# Predictions of a model fitted to DFT

When RuLa₂Ge (P2₁/m) is calculated with ML-r²SCAN, the absorption of a small sphere in water (700 to 1350 nm) is 4.8 μm²/μm³.

We ran ML-r²SCAN on TiNiBaSi (R3m) and found that its absorption of a small sphere in water (700 to 1350 nm) is 5.9 μm²/μm³.

We ran ML-r²SCAN on Ga₂Au₂HfLa (P6̄m2) and found that its absorption of a small sphere in water (700 to 1350 nm) is 5.4 μm²/μm³.

We ran ML-r²SCAN on PdZn (Fd-3m) and found that its absorption of a small sphere in water (700 to 1350 nm) is 4.2 μm²/μm³.

When FeCrZn₅Al₃Y₇ (Cmmm) is calculated with ML-r²SCAN, the absorption of a small sphere in water (700 to 1350 nm) is 5.3 μm²/μm³.

We ran ML-r²SCAN on Au₂Pd₂Ag₃Zn (Fmm2) and found that its absorption of a small sphere in water (700 to 1350 nm) is 4.4 μm²/μm³.

We ran ML-r²SCAN on FeMnYC₂ (I4̄m2) and found that its absorption of a small sphere in water (700 to 1350 nm) is 6.2 μm²/μm³.

When Pt₅Ni₅La₂ (Pmmm) is calculated with ML-r²SCAN, the absorption of a small sphere in water (700 to 1350 nm) is 4.0 μm²/μm³.

When InSn3Bi4Au12 (Pmmn) is calculated with ML-r²SCAN, the absorption of a small sphere in water (700 to 1350 nm) is 2.8 μm²/μm³.

When ZnRhTi (P6₃/mmc) is calculated with ML-r²SCAN, the absorption of a small sphere in water (700 to 1350 nm) is 4.1 μm²/μm³.

When LaFe3C (Pm-3m) is calculated with ML-r²SCAN, the absorption of a small sphere in water (700 to 1350 nm) is 5.6 μm²/μm³.

When CuFe₂Sb (Fm3̄m) is calculated with ML-r²SCAN, the absorption of a small sphere in water (700 to 1350 nm) is 5.8 μm²/μm³.

When ZnY₄Se₂S (P2/m) is calculated with ML-r²SCAN, the absorption of a small sphere in water (700 to 1350 nm) is 9 μm²/μm³.

We ran ML-r²SCAN on Y3Co2Sb (P4/mmm) and found that its absorption of a small sphere in water (700 to 1350 nm) is 5.3 μm²/μm³.

We ran ML-r²SCAN on NaZn13-type Co₁₃La and found that its absorption of a small sphere in water (700 to 1350 nm) is 4.1 μm²/μm³.

When Zn₁₀VAl₆Ba₈ (P3) is calculated with ML-r²SCAN, the absorption of a small sphere in water (700 to 1350 nm) is 5.3 μm²/μm³.

When AgRhSr₃ (P2₁/c) is calculated with ML-r²SCAN, the absorption of a small sphere in water (700 to 1350 nm) is 7.7 μm²/μm³.

When Pt₃Ba₃Nb₂ (Pmmm) is calculated with ML-r²SCAN, the absorption of a small sphere in water (700 to 1350 nm) is 6.2 μm²/μm³.

When Zn₁₀Cu₂Ba (P1̄) is calculated with ML-r²SCAN, the absorption of a small sphere in water (700 to 1350 nm) is 3.3 μm²/μm³.

When Al₃Sr₄Ge (Pmm2) is calculated with ML-r²SCAN, the absorption of a small sphere in water (700 to 1350 nm) is 7.1 μm²/μm³.

We ran ML-r²SCAN on Mo6MnSi (Pm-3) and found that its absorption of a small sphere in water (700 to 1350 nm) is 2.8 μm²/μm³.

When NiSc₆Si₂ (P6̄2m) is calculated with ML-r²SCAN, the absorption of a small sphere in water (700 to 1350 nm) is 6.9 μm²/μm³.

When Ca3IrIn3Ge2 (P-62m) is calculated with ML-r²SCAN, the absorption of a small sphere in water (700 to 1350 nm) is 5.2 μm²/μm³.

When ZnAgTh (Pnma) is calculated with ML-r²SCAN, the absorption of a small sphere in water (700 to 1350 nm) is 3.9 μm²/μm³.

We ran ML-r²SCAN on In₃Au₄ (I4/mmm) and found that its absorption of a small sphere in water (700 to 1350 nm) is 2.5 μm²/μm³.

When Pb₃MoTiO₆ (R3̄m) is calculated with ML-r2SCAN+U, the absorption of a small sphere in water (700 to 1350 nm) is 6.5 μm²/μm³.

When MgNiTi (Cmcm) is calculated with ML-r²SCAN, the absorption of a small sphere in water (700 to 1350 nm) is 4.8 μm²/μm³.

When MnCuBi₂S₅ (Cmc2₁) is calculated with ML-r²SCAN, the absorption of a small sphere in water (700 to 1350 nm) is 4.0 μm²/μm³.

When NaYb (Pnma) is calculated with ML-r²SCAN, the absorption of a small sphere in water (700 to 1350 nm) is 5.3 μm²/μm³.

We ran ML-r2SCAN+rVV10 on SrCuTiSb2 (I-4m2) and found that its absorption of a small sphere in water (700 to 1350 nm) is 4.6 μm²/μm³.

When BiLa₃Y₄ (R3̄m) is calculated with ML-r²SCAN, the absorption of a small sphere in water (700 to 1350 nm) is 5.1 μm²/μm³.

When Bi2CrTe6 (C2/m) is calculated with ML-r2SCAN+rVV10, the absorption of a small sphere in water (700 to 1350 nm) is 4.5 μm²/μm³.